These calculated values have been blurred a little, so none is exact

approximate r2SCAN gives Co on interstitial sites [+2] in GaN [P63mc] (wurtzite, unpaired electrons: 3) a rate-limiting migration barrier (within the (0 0 1) plane) of 0.79 eV. approximate HSE06 gives F on the O sublattice next to a single Al atom replacing Hf in HfZrO4 [Pc] (an ordered alloy) a charge-neutral pair binding energy of 4.97 eV. approximate HSE06 predicts that Ti substituting for Zr beside a Si atom occupying a Zr site in monoclinic ZrO2 has a defect-pair binding energy for Si_Zr(0) + Ti_Zr(0) → Si_Zr–Ti_Zr(0) of 0.29 eV. approximate HSE06 gives Ga migration by the vacancy mechanism in Al2O3 [C2/m] (θ-phase, on Al's site, paired with a vacancy of Al, charge -3) a hopping barrier for long-range diffusion (along [0 1 0]) of 2.87 eV. approximate HSE06 predicts that a Sr_Hf substitution next to a H_i interstitial in monoclinic HfO2 has a binding energy with the Fermi level at mid-gap of 0.63 eV. approximate HSE06 predicts that interstitial He atoms [0] in Ga2O3 [C2/m] (β-phase) has a diffusion barrier (along [0 1 0]) of 0.2 eV. approximate HSE06 gives a nearest-neighbor pair of an extra, interstitial lithium atom and magnesium on the silicon site in quartz (SiO2) [P3221] an association energy for Mg_Si(-2) + Li_i(+1) → Mg_Si–Li_i(-1) of 3.09 eV. approximate HSE06 predicts that N substituting C and migrating via a C vacancy in charge state +1 in SiC [F-43m] (3C) has a migration barrier (in all three dimensions) of 4.34 eV. approximate HSE06 predicts that the Y_Al substitutional defect as a nearest neighbour of a single B atom replacing Al in wurtzite AlN has a binding energy evaluated at the conduction band's bottom of 0.86 eV. approximate HSE06 gives N occupying one C site next to O at a site normally held by C in diamond a binding energy (positive if they attract) (Fermi level at the conduction band's bottom) of 3.42 eV. approximate HSE06 gives hafnium in place of one yttrium atom beside aluminum at an yttrium site in bixbyite Y2O3 a binding energy of the complex formed via Al_Y(0) + Hf_Y(+1) → Al_Y–Hf_Y(+1) of 0.13 eV. approximate HSE06 predicts that a complex of C substituting for Si and a Na atom at an interstitial site in silicon (remark: the host may rearrange around C_Si–Na_i(-1)) has a ε(+1/-1) above the valence band maximum of 0.69 eV. approximate HSE06 gives a nearest-neighbor pair of substitutional Sn on the Zn sublattice and Cl at an O site in wurtzite ZnO a binding energy at E_F = the conduction band's bottom of -0.52 eV. approximate r2SCAN gives interstitial chlorine diffusion in In2O3 [Ia-3] (bixbyite, charge -1) a migration barrier (in all three dimensions) of 1.76 eV.